ML estimates for real and hypothetical materials (not calculations)

Formula, Symmetry, Functional, Result
P63/mmc WSe2(0001) on P63mc ZnS(10-10) [4H polytype], -, ML-r²SCAN+rVV10 with HSE06 band edges, VBM of WSe2 relative to ZnS 1.4 eV
V6Sc2N7 (110), Fm-3m, ML-r2SCAN, E_vac − E_F 3.4 eV
double perovskite RhZnLa2O6, -, ML-r²SCAN+U, predicted band gap 0.3 eV
AlCo4PO2, P-6m2, ML-r2SCAN, unscreened plasma frequency 2.2 eV